# Predictions of a model fitted to DFT for real and hypothetical materials

Crystal; Theory; Remark; Valence offset (film less substrate) [eV]
orthorhombic ScAlN₂(110) [wurtzite (10-10)] on top of cubic InP(110); ML-r2SCAN+rVV10 with HSE06 band edges; -; -1.20
tetragonal Cu₂ZnSiTe₄(001) on top of BaZn₂As₂(0001) [P3̄m1], lattice match 2; ML-r2SCAN+rVV10 with HSE06 band edges; -; -0.28
cubic La₂Hf₂O₇(110) on top of cubic CaS(100); ML-r2SCAN+rVV10 with HSE06 band edges; -; -1.64
F-43m ZnS(110) on Pnna GeAsSe(001); ML-r2SCAN+rVV10 with HSE06 band edges; -; -0.49
Ibam Ba2ZnAs2(110) on P43212 Y2Ge2O7(100); ML-r2SCAN+rVV10 with HSE06 band edges; -; 4.69
monoclinic Y₂SiO₅(101̄) on top of rhombohedral NaLuS₂(101̄4); ML-r2SCAN+rVV10 with HSE06 band edges; -; -2.25
Fm-3m Tl2PtCl6(111) on Cmme Pb2OClF(001); ML-r2SCAN+rVV10 with HSE06 band edges; -; -0.47
orthorhombic perovskite NaMgF₃(010) on top of trigonal BaMg₂Sb₂(0001); ML-r2SCAN+rVV10 with HSE06 band edges; -; -6.47
cubic AlP(110) on top of cubic KCl(100); ML-r2SCAN+rVV10 with HSE06 band edges; -; 2.74
rhombohedral KLaO₂(0001) on top of tetragonal SnO₂(110); ML-r2SCAN+rVV10 with HSE06 band edges; -; 2.77
F-43m CdTe(100) on I4/mmm Sr3Ti2O7(001); ML-r2SCAN+rVV10 with HSE06 band edges; -; 1.50
cubic ZnS(111)A on top of cubic SrTiO₃(110), lattice match 2; ML-r2SCAN+rVV10 with HSE06 band edges; -; 1.48
scheelite HfGeO₄(001) on top of orthorhombic MoO₃(100); ML-r2SCAN+rVV10 with HSE06 band edges; -; 1.06
orthorhombic Nd₂S₃(100) on top of cubic BP(110); ML-r2SCAN+rVV10 with HSE06 band edges; 4f levels left out; -0.85
P4/nmm AgLaOS(001) on R3m GeTe(11-20), fit 2; ML-r2SCAN+rVV10 with HSE06 band edges; -; -0.36
Pm-3m BaSnO3(110) on F-43m Li2AgSb(110), fit 2; ML-r2SCAN+rVV10 with HSE06 band edges; -; -3.46
orthorhombic Sb₂Se₃(101) on top of orthorhombic ThS₂(100); ML-r2SCAN+rVV10 with HSE06 band edges; -; 0.50
tetragonal ZnGeP₂(110) on top of rhombohedral CaCN₂(011̄2), lattice match 2; ML-r2SCAN+rVV10 with HSE06 band edges; -; 1.96
rhombohedral ZnSnO₃(112̄0) on top of cubic AlP(110); ML-r2SCAN+rVV10 with HSE06 band edges; -; -2.05
orthorhombic Bi₂TeO₆(110) on top of monoclinic Ba₂ZnO₃(001); ML-r2SCAN+rVV10 with HSE06 band edges; -; -0.59
Fm-3m KF(100) on R-3c GaF3(01-12); ML-r2SCAN+rVV10 with HSE06 band edges; -; 4.71
trigonal Te(101̄0) on top of tetragonal PtS(101); ML-r2SCAN+rVV10 with HSE06 band edges; -; 0.59
R-3m La2GeI2(0001) on Pnma SrHfO3(101), fit 2; ML-r2SCAN+rVV10 with HSE06 band edges; -; 1.57
orthorhombic AlInN₂(100) [wurtzite (11-20)] on top of 4H SiC(0001)A; ML-r2SCAN+rVV10 with HSE06 band edges; -; -0.71